Predictions of a model fitted to DFT for possibly hypothetical materials.

triclinic FSeW (space group P1̄) / ML-r2SCAN+rVV10 / Poisson ratio 0.269
rhombohedral Li₃SbZn₂ (space group R3̄m) / ML-r2SCAN meta-GGA / elastic constant (C33) 93 GPa
monoclinic Cd₂NSb₃Sn₂ (space group C2) / ML-r2SCAN+rVV10 / Young's modulus 55 GPa
tetragonal ordered Mg₀.₂Cd₀.₈S (space group I4̄), Sc substitutional on Mg (Sc_Mg) / ML-r2SCAN+rVV10 with HSE06 band edges (remark: further charges may be stable) / transition level below conduction band (+1/0) 0.03 eV